These calculated values have been blurred a little, so none is exact.

With approximate HSE06, the metastable transition level below conduction band (+1/0) for the chlorine-vacancy pair (Cl_Te–V_Te) in zinc-blende ZnTe (remark: the host may rearrange around Cl_Te–v_Te(+1); Cl_Te–v_Te(0) can rearrange into a lower defect; the host may rearrange around Cl_Te–v_Te(0)) is 1.2 eV.
Using approximate r2SCAN, we find that the transition level above valence band (+1/0) for Ge on Si's site next to Se on Si's site in diamond cubic Si (Fd-3m) is 0.95 eV.
Entry for hexagonal CdS(11-20) with a Cu2ZnSiTe4(110) overlayer: approximate r²SCAN+rVV10 with HSE06 band edges valence offset (film less substrate) = about 1.36 eV.
In this work, the shift of the electron barrier for B_Si at the a-Ti0.50Si0.50/Si contact (sample 23, plane 1, site 1, neighbours: 1 Ti, 4 Si) at the approximate r²SCAN (VASP, relaxed) level is 0.1 eV.
